gold cerium gallium arsenide AuCe3Ga3As2 [No. 189]; ML-r2SCAN meta-GGA; E_form: -1.0 eV/atom
Bi4S5Se5Sn2 [No. 15]; ML-r2SCAN+rVV10; E_form: -0.4 eV/atom